Estimates, from a fitted model

For each compound: ML-estimated atomic volume [Å³ per atom]; ML-estimated formation enthalpy [eV/atom]
Ca2MgUO6: 12.8 -3.38
AsH10Np4Se2I3: 18.7 -0.79
LiUCrO6: 13.5 -2.61
U2LaLiO8 (C2/m): 13.8 -3.33
USr2Sb2O10: 14.7 -2.64
Cr4ThO8 (C2/c): 10.7 -2.76
ZrPa2CuH8I6N: 23 -0.77
NpLiCO5: 13.0 -2.49
Sr2NbPuO6: 14.4 -3.31
Co10U: 12.3 -0.06
Ni3U: 14.0 -0.29
PuB4Au3: 13.1 -0.27
Th0.75Zr0.25O2: 14.0 -4.09
Y6Am2Si9Br2O29: 13.4 -3.44
RhUSe3 (Pnma): 21 -1.07
ThSeGe: 24 -1.41
Ir2U2Sc: 21 -0.64
UMnS3: 20 -1.51
Cs2UMoI2O12: 18.5 -1.78
PuFe0.15Ru0.85: 19.2 -0.25
NpCoNi3F6: 12.3 -2.29
Cr2U2Si: 17.1 -0.22
LiUIS3: 26 -1.38
UMnS0.6O3.4: 14.2 -2.70
K3CeUS2O12: 16.1 -2.56
AlPo: 31 -0.32
FeUNa2I2O12: 13.7 -1.51
SiAsH3PaNCl5: 21 -1.19
ThBiSrO4Cl: 17.7 -2.85
NpH8C4Br2O3: 12.9 -0.78
ThGd: 33 -0.04
ZrNpNaS5: 23 -1.68